Calculated results with some random noise added

Formula & Symmetry & System & Theory & Remark & Result \\
\hline
wurtzite ZnO & - & N-on-O substitution and a vacancy on the O sublattice side by side & approximate HSE06 & - & binding energy associated with N_O(0) + v_O(+2) → N_O–v_O(+2) 0.49 eV \\
TiO2 & P42/mnm & Ag migration by the interstitial mechanism, rutile, charge +1 & approximate r2SCAN & - & migration barrier (along [0 0 1]) 0.11 eV \\
cubic diamond (C) & - & Ge_C-Mg_C pair & approximate HSE06 & - & binding energy with pair and constituents neutral 3.12 eV \\
silicon & - & In substituting for Si in the first coordination shell of Al at a site normally held by Si & approximate HSE06 & - & -1/-2 level relative to the VBM 0.86 eV \\
alpha-Al2O3 & - & C_Al-Ge_Al pair & approximate HSE06 & - & +1/0 level below the conduction band minimum 3.14 eV \\
HfZrO4 & Pc & N occupying one O site next to Mg at a site normally held by Hf, an ordered alloy & approximate HSE06 & the host may rearrange around Mg_Hf–N_O(0) & ε(+2/0) above the valence band maximum 1.97 eV \\
rutile GeO2 & - & +1 state of H_int & approximate r2SCAN & - & hopping barrier for long-range diffusion (along [0 0 1]) 1.17 eV \\
hcp Ru & - & vacancy-assisted diffusion of substitutional vanadium on Ru sites & approximate DFT-r2SCAN & - & migration barrier (in all three dimensions) 2.25 eV \\
hexagonal La2O3 & - & single Zr atom replacing La adjacent to a vacancy left by a missing La atom & approximate HSE06 & the host may rearrange around Zr_La–v_La(-4); Zr_La–v_La(-4) may not be converged & reaction energy gain for Zr_La(-1) + v_La(-3) → Zr_La–v_La(-4) 0.36 eV \\
monoclinic HfO2 & - & diffusing Mn interstitials, q = +2, unpaired electrons: 3 & approximate r2SCAN & If the spin changes on the way, to 5 unpaired electrons, the barrier in r2SCAN could be as low as 2.97 eV; If the spin changes on the way, to 5 unpaired electrons, the barrier in HSE06 could be as low as 2.69 eV & long-range migration barrier (along [1 0 1]) 3.51 eV \\
bulk 2H-WSe2 & - & +2 state of the Ca interstitial & approximate HSE06 & r2SCAN's barrier changed by -0.26 eV from the smaller supercell to the larger, so it may not be converged in the cell's size & migration barrier (within the (0 0 1) plane) 0.92 eV \\
w-AlN & - & nearest-neighbor pair of scandium replacing an aluminum atom and calcium replacing an aluminum atom & approximate HSE06 & - & neutral binding energy 0.05 eV \\
molybdenite (MoS2) & P63/mmc & Nb at a site normally held by Mo in the first coordination shell of substitutional N on the S site & approximate HSE06 & - & charge-neutral pair binding energy 0.23 eV \\
zinc-blende InP & - & Be on In's site next to C on P's site & approximate HSE06 & Be_In–C_P(+3) has rearranged away from the named sites & ε(+3/-1) referenced to the valence band edge 0.43 eV \\
zinc-blende ZnSe & - & nearest-neighbor pair of a vacancy on the Zn site and a Cl atom occupying a Se site & approximate HSE06 & the host may rearrange around Cl_Se–v_Zn(+1) & +1/-1 ionization level above the VBM 0.17 eV \\
zinc-blende GaSb & - & Te_Sb substitutional defect and Te substituting for Sb side by side & approximate HSE06 & - & pair binding energy at total charge +2 -0.16 eV \\
cubic Sc2O3 & - & nitrogen atom occupying an oxygen site paired with silicon in place of one scandium atom & approximate HSE06 & - & binding energy (positive if they attract) (N_O(+1) + Si_Sc(+1) → N_O–Si_Sc(+2)) 0.32 eV \\
cubic Y2O3 & Ia-3 & N at an O site paired with a missing O atom & approximate HSE06 & - & transition level below conduction band (0/-1) 1.15 eV \\
rutile SnO2 & - & single In atom replacing Sn directly beside In occupying one Sn site & approximate HSE06 & - & binding energy (positive if they attract) (Fermi level at mid-gap) -0.5 eV \\
wurtzite GaN & P63mc & complex of In at a Ga site and a Be atom at an interstitial site & approximate HSE06 & - & binding energy for E_F pinned at the conduction band's bottom 0.17 eV \\
quartz (SiO2) & P3221 & Ge_Si substitutional defect in the first coordination shell of the Sn_Si substitutional defect & approximate HSE06 & - & equilibrium binding energy at mid-gap -0.05 eV \\
beta-Ga2O3 & C2/m & Ge on the Ga sublattice directly beside Cl on the O sublattice & approximate HSE06 & - & pair binding energy (Cl_O(+1) + Ge_Ga(+1) + 2 e⁻ → Cl_O–Ge_Ga(0)) -0.18 eV \\
HfSiO4 & I41/amd & vacancy of Si next to interstitial H & approximate HSE06 & the host may rearrange around v_Si–H_i(0); v_Si can rearrange into a lower defect & charge-conserving binding energy for v_Si(-1) + H_i(+1) → v_Si–H_i(0) 2.46 eV \\
tetragonal ZrO2 & - & Zn interstitial in charge state +2 & approximate r2SCAN & r2SCAN's barrier changed by +0.35 eV from the smaller supercell to the larger, so it may not be converged in the cell's size; With this defect the whole of the smaller supercell can distort from the tetragonal structure, and fall in r2SCAN by 0.3 eV; The lowest form's or the saddle's largest moves, in the smaller cell and then in HSE06, add up to over 0.8 Å, so HSE06's value is less sure & migration enthalpy (in all three dimensions) 2.43 eV \\